Properties predicted by machine learning (not first-principles results)

Formula & Symmetry & Theory & Resistivity at 300 K [μΩ cm] \\
\hline
BaY2Si4Ni6Ge & Cm & ML-r2SCAN & 31.0 \\
CaScSi4 & I-4m2 & ML-r2SCAN & 25.2 \\
Sc$_2$Au$_3$Ga$_5$ & Ibam & ML-r2SCAN & 43.1 \\
MgNi$_3$B$_2$ & P6$_4$22 & ML-r2SCAN & 35.9 \\
CaLaNiCN & I4mm & ML-r2SCAN & 34.3 \\
Mg$_{14}$CoNi & Amm2 & ML-PBEsol with spin–orbit coupling & 17.0 \\
CrAl$_2$Ge$_2$ & P$\bar{3}$m1 & ML-r2SCAN & 35.7 \\
Ba$_2$ZnAl$_2$ & P4/mmm & ML-PBEsol with spin–orbit coupling & 63 \\
Tl$_{14}$Ag$_3$Ir$_5$S$_{10}$ & I4mm & ML-PBEsol & 107 \\
Y3FeAl3Sn2 & P-62m & ML-r2SCAN & 81 \\
YIn4 & I4/mmm & ML-r2SCAN & 30.0 \\
tungsten hemicarbide (W$_2$C) & Pnnm & ML-r2SCAN & 24.6 \\
Zr8Ta16Cl2O9F4 & Amm2 & ML-r2SCAN & 73 \\
GaNb6Ca8 & P-3 & ML-r2SCAN & 87 \\
HfFe$_5$ & P6/mmm & ML-PBEsol & 20.1 \\
TbAuP2 & P4/nmm & ML-r2SCAN & 23.7 \\
InHf$_3$N$_4$ & Pm$\bar{3}$m & ML-r2SCAN & 26.6 \\
TaRh$_3$ & P6$_3$/mmc & ML-PBEsol with spin–orbit coupling & 15.6 \\
Er3Ti3SiNi4Ge4 & Immm & ML-r2SCAN & 102 \\
Sr$_2$Ru$_3$Sn$_5$ & Ibam & ML-r2SCAN & 107 \\
Mg$_2$Al$_3$Ga$_4$SiNi$_{10}$ & I$\bar{4}$m2 & ML-r2SCAN & 9.9 \\
FeNi$_2$Ga$_3$ & P4/mmm & ML-PBEsol with spin–orbit coupling & 18.8 \\
Cr$_4$N$_5$ & I4/m & ML-PBEsol & 88 \\
Hf$_5$O$_2$ & C2/c & ML-PBEsol & 70 \\